Estimates for ideal, clean interfaces

With ML-predicted r2SCAN+rVV10, we obtain for HfN(100)/Te(10$\bar{1}$0) (remark: this method failed a lab check: work of separation) a work of separation (WoS) of 1.64 J m-2.
With ML-predicted r2SCAN+rVV10, we obtain for P42/mnm RuO2(110) on Pm-3m ZrIr3(100) a work of separation (WoS) of 3.5 J m-2.
Calculations on Fm-3m Ag(110) on P-3m1 MgAl2C2(0001) with ML-predicted r2SCAN+rVV10 (remark: this method failed a lab check: work of separation) yield a work of separation (WoS) of 1.58 J m-2.
With ML-predicted r2SCAN+rVV10, we obtain for Cu$_{3}$Au(100)/NbPd$_{3}$(001) a work of separation (WoS) of 4.69 J m-2.
Calculations on Mo$_{5}$Ge$_{3}$(101)/Pt$_{6}$Si$_{5}$(001) with ML-predicted r2SCAN+rVV10 yield a work of separation (WoS) of 3.32 J m-2.
With ML-predicted r2SCAN+rVV10, we obtain for RhTe(10$\bar{1}$1)/NaCl(100) (remark: this method failed a lab check: work of separation) a work of separation (WoS) of 0.33 J m-2.
With ML-predicted r2SCAN+rVV10, we obtain for PrB$_{6}$(111)/K$_{3}$P(10$\bar{1}$0) (remark: this method failed a lab check: work of separation) a work of separation (WoS) of 0.72 J m-2.
Calculations on Nb$_{6}$C$_{5}$(11$\bar{1}$)/TaBO$_{4}$(110) with ML-predicted r2SCAN+rVV10 (remark: this method failed a lab check: work of separation) yield a work of separation (WoS) of 1.75 J m-2.
With ML-predicted r2SCAN+rVV10, we obtain for Fe(110) on SrF2(110) (fluorite structure) (remark: this method failed a lab check: a work of adhesion's change between two substrates) an interfacial cleavage energy of 0.63 J m-2.
With ML-predicted r2SCAN+rVV10, we obtain for Rb$_{2}$TeCl$_{6}$(100)/SrY$_{2}$O$_{4}$(001) a work of separation (WoS) of 0.42 J m-2.
Calculations on HgIn(10$\bar{1}$4)/Ru(0001) with ML-predicted r2SCAN+rVV10 yield a work of separation (WoS) of 2.59 J m-2.
Calculations on Ge$_{2}$Sb$_{2}$Te$_{5}$(0001)/DyCl$_{3}$(010) with ML-predicted r2SCAN+rVV10 yield a work of separation (WoS) of 0.2 J m-2.
With ML-predicted r2SCAN+rVV10, we obtain for ScNi$_{2}$(100)/CaZn$_{2}$P$_{2}$(0001) (remark: this method failed a lab check: work of separation) a work of separation (WoS) of 2.76 J m-2.
With ML-predicted r2SCAN+rVV10, we obtain for Ir$_{3}$Ge$_{7}$(100)/MgH$_{2}$(100) (remark: this method failed a lab check: work of separation) a work of separation (WoS) of 1.17 J m-2.
Calculations on I4/mmm ZrAl3(101) on Fm-3m Cu(110) with ML-predicted r2SCAN+rVV10 yield a work of separation (WoS) of 3.46 J m-2.
With ML-predicted r2SCAN+rVV10, we obtain for TbMg(110)/LaZn(110) a work of separation (WoS) of 2.01 J m-2.
Calculations on YPd$_{3}$(100)/FePt(001) with ML-predicted r2SCAN+rVV10 yield a work of separation (WoS) of 3.73 J m-2.
Calculations on CoSn$_{2}$(110)/Ca$_{2}$Si(001) with ML-predicted r2SCAN+rVV10 (remark: this method failed a lab check: work of separation) yield a work of separation (WoS) of 1.51 J m-2.
Calculations on Hf(10$\bar{1}$0)/PtS$_{2}$(0001) with ML-predicted r2SCAN+rVV10 (remark: this method failed a lab check: work of separation) yield a work of separation (WoS) of 3.53 J m-2.
Calculations on R-3m NaInSe2(01-12) on I222 Ag2BaSnS4(100) with ML-predicted r2SCAN+rVV10 yield a work of separation (WoS) of 0.95 J m-2.
With ML-predicted r2SCAN+rVV10, we obtain for ScPt$_{3}$(110)/VFeSb(110) (remark: this method failed a lab check: work of separation) a work of separation (WoS) of 4.03 J m-2.
Calculations on Cmcm CaAg(001) on P42/mnm SnO2(100) with ML-predicted r2SCAN+rVV10 (remark: this method failed a lab check: work of separation) yield a work of separation (WoS) of 2.17 J m-2.
Calculations on Cu$_{2}$S(100)/ZnSnP$_{2}$(110) with ML-predicted r2SCAN+rVV10 yield a work of separation (WoS) of 0.91 J m-2.
Calculations on Nb$_{2}$O$_{5}$(100)/ZnAs(001) with ML-predicted r2SCAN+rVV10 yield a work of separation (WoS) of 0.58 J m-2.
Calculations on P4/mmm NbRu(101) on Cmcm SnSe(111) with ML-predicted r2SCAN+rVV10 (remark: this method failed a lab check: work of separation) yield a work of separation (WoS) of 2.54 J m-2.
With ML-predicted r2SCAN+rVV10, we obtain for the Pd(001)–molybdenum disilicide-structured WSi$_{2}$(001) interface (remark: this method has passed no lab check, and failed one on pairs that react) an interfacial cleavage energy of 4.84 J m-2.
With ML-predicted r2SCAN+rVV10, we obtain for Nb$_{3}$Au(110)/HfPdSn(110) (remark: this method failed a lab check: work of separation) a work of separation (WoS) of 3.59 J m-2.
With ML-predicted r2SCAN+rVV10, we obtain for PtTe(0001)/PrH$_{2}$(111) a work of separation (WoS) of 1.51 J m-2.
With ML-predicted r2SCAN+rVV10, we obtain for Fm-3m TiC(100) on F-43m GaN(100) (remark: this method failed a lab check: work of separation) a work of separation (WoS) of 3.55 J m-2.
With ML-predicted r2SCAN+rVV10, we obtain for Pd$_{3}$Sn(100)/FePt(101) a work of separation (WoS) of 3.54 J m-2.
Calculations on ThN(100)/Sr$_{2}$GeSe$_{4}$(100) with ML-predicted r2SCAN+rVV10 (remark: this method failed a lab check: work of separation) yield a work of separation (WoS) of 1.36 J m-2.
Calculations on ZrS(001)/ZrMo$_{2}$(100) with ML-predicted r2SCAN+rVV10 yield a work of separation (WoS) of 2.1 J m-2.